Surrogate-model predictions

Task: estimate the ML-r²SCAN+rVV10 result for tetragonal CuInSe₂(101) grown on tetragonal Ba₂HfS₄(110).
Answer: work of separation 0.7 J m⁻²

Q: What does ML-r²SCAN+rVV10 give for tetragonal Hf₃Te₂(001) grown on perovskite Ti₃AlC(100)?
A: The work of separation is 1 J m⁻².

Task: estimate the ML-r²SCAN+rVV10 result for tetragonal BaNb₇O₉(001) grown on tetragonal Ti₄O₅(001).
Answer: work of separation 1.4 J m⁻²

Q: What does ML-r²SCAN+rVV10 give for orthorhombic Ru₄Si₃(001) grown on orthorhombic ZrPtGe(001)?
A: The work of separation is 3.6 J m⁻².

Task: estimate the ML-r²SCAN+rVV10 result for trigonal MgO₂H₂(0001) grown on orthorhombic SrCaSn(100).
Answer: work of separation 0.9 J m⁻²

Task: estimate the ML-r²SCAN+rVV10 result for hexagonal Sc₅Si₃(101̄0) grown on cubic Ir(100).
Answer: work of separation 5.6 J m⁻²

Task: estimate the ML-r²SCAN+rVV10 result for orthorhombic BaPd(010) grown on cubic LuPd(110).
Answer: work of separation 1.5 J m⁻²

Task: estimate the ML-r²SCAN+rVV10 result for tetragonal Ga₂AsP(100) [zincblende (110)] grown on orthorhombic SrH₂(100).
Answer: work of separation 1.2 J m⁻²